Surrogate-model predictions

Task: estimate the surrogate HSE06 result for the nearest-neighbour configuration of the H_i defect and the Mn_i defect in ferroelectric orthorhombic HfO2.
Answer: energy released by the reaction H_i(+1) + Mn_i(+2) → H_i–Mn_i(+3) -0.24 eV

Q: What does estimated r2SCAN give for the -2 state of S substituting C and migrating via a C vacancy in SiC (F-43m) (3C)?
A: The kinetic barrier to long-range diffusion is 4.29 eV.